Machine-learning estimates, not calculations

Q: What does surrogate r2SCAN+rVV10 give for TiSi2(111) [Fddd] covered by TaS2(0001) [P6_3/mmc]?
A: The work of separation is 0.88 J/m².

Task: estimate the surrogate r2SCAN+rVV10 result for ZrSe2(0001) [P-3m1] covered by Sc5Si3(0001) [P6_3/mcm] (remark: this method failed a lab check: work of separation).
Answer: work of separation 1.8 J/m²

Task: estimate the surrogate r2SCAN+rVV10 result for Ca(001) on V-ended V2AlC(0001) (211 MAX structure) (remark: this method has passed no lab check, and failed one on pairs that react).
Answer: work of separation 2.11 J/m²

Task: estimate the surrogate r2SCAN+rVV10 result for Zn(0001)/Sr-terminated SrSnO3(010) (remark: this method failed a lab check: a work of adhesion's change between two substrates).
Answer: work of separation 0.91 J/m²

Task: estimate the surrogate r2SCAN+rVV10 result for PtTe(0001) [R-3m] covered by Ti3AlC(111) [Pm-3m].
Answer: work of separation 2.12 J/m²

Task: estimate the surrogate r2SCAN+rVV10 result for Al(111) [Fm-3m] covered by TaGe2(10-11) [P6_222].
Answer: work of separation 2.3 J/m²

Q: What does surrogate r2SCAN+rVV10 give for Ag3PSe4(010) [Pmn2_1] covered by RhTe(10-11) [P6_3/mmc] (remark: this method failed a lab check: work of separation)?
A: The work of separation is 0.93 J/m².

Q: What does surrogate r2SCAN+rVV10 give for BaNbO3(100) [Pm-3m] covered by FeB(210) [Pnma]?
A: The work of separation is 2.49 J/m².